Neural-network predictions (not first-principles results).

At the ML-r2SCAN+rVV10 level, Hf₀.₄₇Te₀.₃₄Bi₀.₁₃Ba₀.₀₆O₁.₈₇₅ glass (remark: a learned potential made the glass) shows a ΔE_f of -2.51 eV/atom.
At the ML-r2SCAN+rVV10 level, Ge₂₈Se₅₄Te₁₈ glass (remark: a learned potential made the glass) shows a ΔE_f of -0.13 eV/atom.
At the ML-r2SCAN+rVV10 level, Al₀.₆₄B₀.₂₂Pb₀.₁₄OxNy glass (N/(N+O) = 0.05) (remark: a learned potential made the glass) shows a ΔE_f of -2.76 eV/atom.
According to ML-r2SCAN+rVV10, Hf₀.₈₇La₀.₀₈Al₀.₀₅OxNy glass (N/(N+O) = 0.22) (remark: a learned potential made the glass) has a ΔE_f of -3.25 eV/atom.
According to ML-r2SCAN+rVV10, Zn₀.₆Zr₀.₂₅W₀.₁₅O₁.₅₅ glass (remark: a learned potential made the glass) has a ΔE_f of -2.33 eV/atom.
At the ML-r2SCAN level, glassy Ni₈₀P₅Ta₁₅ (remark: a learned potential made the glass) shows a ΔE_f of -0.14 eV/atom.
According to ML-r2SCAN+rVV10, Si₀.₃₇Bi₀.₃₇La₀.₂₆O₁.₆₈₅ glass (remark: a learned potential made the glass) has a ΔE_f of -2.65 eV/atom.
According to ML-r2SCAN+rVV10, amorphous Mg37Sb20In6Te37 (remark: a learned potential made the glass) has a ΔE_f of -0.55 eV/atom.
According to ML-r2SCAN+rVV10, Sc₀.₈H₀.₂ glass (2.056 g/cc) (remark: a learned potential made the glass) has a ΔE_f of -0.13 eV/atom.
At the ML-r2SCAN+rVV10 level, Ti₀.₅₅W₀.₂₄Al₀.₂₁O₂.₁₃₅ glass (remark: a learned potential made the glass) shows a ΔE_f of -2.93 eV/atom.
According to ML-r2SCAN+rVV10, Zr₀.₆Hf₀.₄O₂ glass (remark: a learned potential made the glass) has a ΔE_f of -3.69 eV/atom.
At the ML-r2SCAN+rVV10 level, C₂₇H₈N₇Na₅₈ glass (2.058 g/cc) (remark: a learned potential made the glass) shows a ΔE_f of -0.24 eV/atom.
According to ML-r2SCAN+rVV10, Y₀.₈₃B₀.₁₇OxNy glass (N/(N+O) = 0.64) (remark: a learned potential made the glass) has a ΔE_f of -2.32 eV/atom.
At the ML-r2SCAN+rVV10 level, amorphous S72Sn19Ge9 oxide (remark: a learned potential made the glass) shows a ΔE_f of -1.74 eV/atom.
At the ML-r2SCAN level, glassy Al₃₃Cu₅₀Zr₁₇ (remark: a learned potential made the glass) shows a ΔE_f of -0.22 eV/atom.
At the ML-r2SCAN level, N₂₁Ni₆₆Si₉W₄ glass (remark: a learned potential made the glass) shows a ΔE_f of -0.03 eV/atom.